Crystal	Symmetry	Theory	Estimated band gap [eV]
Si₃PoTeSe₂S₂	P2₁/c, monoclinic	ML-HSE06 hybrid DFT	2.32
SrCaCdP2	Cmc21	an ML model of an optimally tuned hybrid with spin-orbit coupling	1.80
Ba5Sn4TaO15	Cmmm	ML-HSE06 hybrid DFT	0.00
Cs2Ag2HfSe4	C222	ML-HSE06 hybrid DFT	2.75
MgPd5InGe2	P4/mmm	ML-HSE06 hybrid DFT	0.00
ZnGa4P4Te	R3m	ML-HSE06 hybrid DFT	1.45
AlIr₂O₆	P4₂/mnm, tetragonal	ML-HSE06 hybrid DFT	0.15
Cs₃RbIn₄O₈	P-1, triclinic	ML-HSE06 hybrid DFT	3.31